Estimated by a model fitted to DFT

a film of cubic ZnSe(100) on cubic SrN2O6(100) was studied in ML-predicted r2SCAN+rVV10, where its interfacial work of separation equals 0.3 J/m^2. Within ML-predicted r2SCAN+rVV10, a film of B2 SmRh(100) on cubic Sc4C3(110) (remark: this method failed a lab check: work of separation) is found to have an interfacial work of separation of 3.3 J/m^2. Within ML-predicted r2SCAN+rVV10, P63/mmc Mg(0001) on Pnma CaTiO3(100) (remark: this method failed a lab check: work of separation) is found to have an interfacial work of separation of 1 J/m^2. a film of hexagonal Dy(10-11) on hexagonal TaSi2(10-11) was studied in ML-predicted r2SCAN+rVV10, where its interfacial work of separation equals 3.3 J/m^2. Within ML-predicted r2SCAN+rVV10, Al(111) on ScB2(10−11) (aluminium diboride structure) (remark: this method has passed no lab check, and failed one on pairs that react) is found to have an interfacial work of separation of 2.3 J/m^2. Within ML-predicted r2SCAN+rVV10, a film of cubic RuS2(100) on tetragonal BaTe3(001) is found to have an interfacial work of separation of 1 J/m^2. a film of hexagonal MoTe2(0001) on orthorhombic LiC(101) was studied in ML-predicted r2SCAN+rVV10, where its interfacial work of separation equals 0.3 J/m^2. a film of orthorhombic KAuO2(001) on monoclinic Bi2O3(010) was studied in ML-predicted r2SCAN+rVV10, where its interfacial work of separation equals 0.2 J/m^2.